1. PbSb2O2(PO4)2 (space group #1): ML-r2SCAN shear elastic modulus 29.6 GPa
2. CdSnTe2 (space group R-3m): ML-r2SCAN+rVV10 shear elastic modulus 23.4 GPa
3. Hf3CaPd (space group #31): ML-r2SCAN+rVV10 shear elastic modulus 35.9 GPa
4. U3Zr5N8 (space group #166): ML-r2SCAN+rVV10 shear elastic modulus 129 GPa
5. CaAgCoF6 (space group C2/c): ML-r2SCAN+U shear elastic modulus 15.6 GPa
6. Ti5Mn4Pt (space group #146): ML-r2SCAN shear elastic modulus 64 GPa
7. BaC2 (space group C2/c): ML-r2SCAN shear elastic modulus 11.8 GPa
8. sodium indate (NaInO2) (space group #166): ML-r2SCAN shear elastic modulus 62 GPa
9. BaCu(SnO3)2 (space group #2): ML-r2SCAN shear elastic modulus 38.2 GPa
10. Mn2AuSb6 (space group #14): ML-r2SCAN shear elastic modulus 32.0 GPa
11. Cd2SiTe2Se2 (space group #121): ML-r2SCAN shear elastic modulus 15.5 GPa
12. RhPd3Cu2 (space group #123): ML-r2SCAN shear elastic modulus 61 GPa